Formula & Space group & Theory & Result \\
\hline
BiSrO$_3$ & R3, no. 146 & ML-DFT (r2SCAN) & electronic contribution to the dielectric constant from r2SCAN 4.57 \\
V$_2$CuSrO$_7$ & Pnma, no. 62 & ML-hybrid DFT (HSE06) & optical dielectric constant 3.76 \\
ordered Al$_{0.75}$Ga$_{0.25}$Te & C2/c, no. 15 & ML-r2SCAN and r2SCAN+rVV10 & optical dielectric constant 7.24 \\
InCl3 & P63/m & ML-r2SCAN and r2SCAN+rVV10 & optical dielectric constant 3.20 \\
NpTlH$_2$Br$_8$ & P$\bar{1}$, no. 2 & ML-hybrid DFT (HSE06) & optical dielectric constant 3.92 \\
TiBa$_4$O$_6$ & R$\bar{3}$c, no. 167 & ML-DFT (r2SCAN) & electronic contribution to the dielectric constant from r2SCAN 4.36 \\
CuNaKF$_6$ & P2$_1$, no. 4 & ML-hybrid DFT (HSE06) & optical dielectric constant 2.56 \\
ordered Cd$_{0.75}$Hg$_{0.25}$Te & I$\bar{4}$2m, no. 121 & ML-DFT (r2SCAN) & electronic contribution to the dielectric constant from r2SCAN 8.7 \\
PuAcLa$_2$O$_8$ & P2/m, no. 10 & ML-DFT (r2SCAN) & electronic contribution to the dielectric constant from r2SCAN 5.46 \\
lanarkite-type dilead molybdate & - & ML-DFT (r2SCAN) & electronic contribution to the dielectric constant from r2SCAN 4.34 \\
PtAlNaO$_4$ & I$\bar{4}$, no. 82 & ML-hybrid DFT (HSE06) & optical dielectric constant 3.50 \\
Sr$_4$Ba$_2$Si$_3$Ge$_6$O$_{24}$ & C2/m, no. 12 & ML-hybrid DFT (HSE06) & optical dielectric constant 2.91 \\